Machine-learning estimates, not calculations

Calculations on R-3m KNdS2(0001) on P-3m1 Ac2O3(0001) with surrogate r²SCAN+rVV10 yield a work of separation of 0.3 J/m². With surrogate r²SCAN+rVV10, we obtain for a film of cubic MgAu(111) on tetragonal V₅Si₃(101) a work of separation of 2.49 J/m². Calculations on a film of orthorhombic SrV₂O₆(100) on tetragonal CdZnTe₂(100) [zincblende (110)] with surrogate r²SCAN+rVV10 yield a work of separation of 0.22 J/m². Calculations on a film of orthorhombic Cu₃Al(021) on cubic Ag(110) with surrogate r²SCAN+rVV10 yield a work of separation of 2.67 J/m². With surrogate r²SCAN+rVV10, we obtain for Pnma PtSi(101) on F-43m AlAs(110) (remark: this method failed a lab check: work of separation) a work of separation of 1.53 J/m². Calculations on Co(0001) on YSi(010) (CrB structure) with surrogate r²SCAN+rVV10 (remark: this method has passed no lab check, and failed one on pairs that react) yield a work of separation of 2.71 J/m². Calculations on a film of cubic TiTc(110) on tetragonal MoSi₂(110) with surrogate r²SCAN+rVV10 yield a work of separation of 4.94 J/m². With surrogate r²SCAN+rVV10, we obtain for a film of cubic NbRh₃(100) on cubic K(100) a work of separation of 1.37 J/m². Calculations on a film of cubic YMg(110) on orthorhombic CoB(210) with surrogate r²SCAN+rVV10 yield a work of separation of 3.41 J/m². With surrogate r²SCAN+rVV10, we obtain for a film of cubic Nb(100) on cubic Ca₃SnO(100) (remark: this method failed a lab check: work of separation) a work of separation of 1.53 J/m². Calculations on P63/mmc GaSe(0001) on Fm-3m Rb2TeCl6(110) with surrogate r²SCAN+rVV10 yield a work of separation of 0.16 J/m². With surrogate r²SCAN+rVV10, we obtain for a film of rhombohedral RbNdO₂(0001) on rhombohedral MgPSe₃(0001) a work of separation of 0.34 J/m². Calculations on a film of cubic PdAs₂(110) on cubic Mg₃P₂(110) with surrogate r²SCAN+rVV10 (remark: this method failed a lab check: work of separation) yield a work of separation of 1.44 J/m². With surrogate r²SCAN+rVV10, we obtain for I-42m Cu2ZnGeS4(001) on P63mc GaN(10-10) a work of separation of 0.89 J/m². Calculations on a film of cubic LuS(100) on orthorhombic ZrSi₂(010) with surrogate r²SCAN+rVV10 yield a work of separation of 3.43 J/m². Calculations on a film of tetragonal Cr₅B₃(001) on tetragonal CaWO₄(001) with surrogate r²SCAN+rVV10 (remark: this method failed a lab check: work of separation) yield a work of separation of 2.37 J/m². With surrogate r²SCAN+rVV10, we obtain for a film of monoclinic MgV₂O₆(001) on tetragonal Cs₂HgO₂(101) a work of separation of 0.22 J/m². With surrogate r²SCAN+rVV10, we obtain for a film of cubic K(110) on cubic PrCd(110) a work of separation of 0.67 J/m². With surrogate r²SCAN+rVV10, we obtain for a film of Au(001) on ζ-Fe2N-structured Mo₂C(111) (remark: this method has passed no lab check, and failed one on pairs that react) a work of separation of 2.99 J/m². With surrogate r²SCAN+rVV10, we obtain for P-31c Ti3O(0001) on Fm-3m Cu(100) a work of separation of 4.3 J/m². Calculations on a film of orthorhombic VB(001) on trigonal TiTe₂(0001) with surrogate r²SCAN+rVV10 yield a work of separation of 1.26 J/m². With surrogate r²SCAN+rVV10, we obtain for a film of orthorhombic ZrGe₂(010) on tetragonal Ba₂ZrO₄(001) (remark: this method failed a lab check: work of separation) a work of separation of 0.89 J/m². With surrogate r²SCAN+rVV10, we obtain for Cmcm Sr2Ta2O7(010) on R-3m CuAlO2(01-12) a work of separation of 0.83 J/m². Calculations on a film of orthorhombic HfGe₂(010) on hexagonal Nb₃Te₄(101̄0) with surrogate r²SCAN+rVV10 yield a work of separation of 1.81 J/m². Calculations on a film of cubic HoS(100) on cubic MgO(100) with surrogate r²SCAN+rVV10 (remark: this method failed a lab check: work of separation) yield a work of separation of 0.6 J/m². Calculations on a film of cubic HoAs(100) on orthorhombic Pb₂OClF(010) with surrogate r²SCAN+rVV10 (remark: this method failed a lab check: work of separation) yield a work of separation of 0.55 J/m². With surrogate r²SCAN+rVV10, we obtain for a film of orthorhombic W₂C(010) on rhombohedral NaHF₂(011̄2) (remark: this method failed a lab check: work of separation) a work of separation of 1.02 J/m². Calculations on a film of orthorhombic TaNi₃(001) on tetragonal ScVO₄(110) with surrogate r²SCAN+rVV10 (remark: this method failed a lab check: work of separation) yield a work of separation of 1.5 J/m². With surrogate r²SCAN+rVV10, we obtain for a film of orthorhombic CrB(010) on orthorhombic ZrGe(001) a work of separation of 3.44 J/m². With surrogate r²SCAN+rVV10, we obtain for a film of cubic KMgH₃(110) on cubic MgAl₂O₄(110) a work of separation of 1.91 J/m². With surrogate r²SCAN+rVV10, we obtain for I4/mcm Fe2B(101) on Fm-3m CdO(100) (remark: this method failed a lab check: work of separation) a work of separation of 1.76 J/m². With surrogate r²SCAN+rVV10, we obtain for a film of cubic PtAl(100) on hexagonal Re(0001) a work of separation of 3.81 J/m².